Estimated by a model fitted to DFT

formula	functional	remark	work per unit area to separate the interface into two free surfaces [J/m2]
I41/amd Sn(101) on P-3m1 CaCd2As2(0001)	surrogate r2SCAN+rVV10	this method failed a lab check: work of separation	0.7
Tm(0001) grown on Mo2C(101)	surrogate r2SCAN+rVV10	-	4.1
CaS(100) grown on monoclinic ZrO2(111)	surrogate r2SCAN+rVV10	-	0.8
Pnnm Bi2O2S(021) on P-3m1 Pr2O2S(0001)	surrogate r2SCAN+rVV10	-	0.7
I4/m Ti5Te4(100) on Fd-3m C(110)	surrogate r2SCAN+rVV10	this method failed a lab check: work of separation	1.9
NdGa2(10-11) grown on Pd(111)	surrogate r2SCAN+rVV10	-	3.7
trigonal GeO2(01-11) grown on OsSi(100)	surrogate r2SCAN+rVV10	-	2.5
P213 RhSi(110) on Fm-3m RbBr(100)	surrogate r2SCAN+rVV10	this method failed a lab check: work of separation	0.3